Estimated by a model fitted to DFT

## NiSi(001) on TbHg(110)
ML-predicted r2SCAN+rVV10 results
separation work: 2.7 J m-2

## TaB2(0001) on Ni3N(0001)
ML-predicted r2SCAN+rVV10 results
separation work: 5.65 J m-2